crystal, functional, Gibbs free energy of grain boundary segregation [eV]
Se in the Cu matrix (T = 500 K), ML-r2SCAN, -0.83
Re in Cu at 500 K, ML-r2SCAN, -0.26
As in the Mo matrix (T = 750 K), ML-r2SCAN, -1.20
C in Ir at 600 K, ML-r2SCAN, -1.21
O in the Mo matrix (T = 600 K), ML-r2SCAN, -2.68
Sn in the Au matrix (T = 650 K), ML-r2SCAN, -0.33
Ta in the Ni matrix (T = 700 K), ML-r2SCAN, -0.51
Hf in the Cu matrix (T = 850 K), ML-r2SCAN, -0.82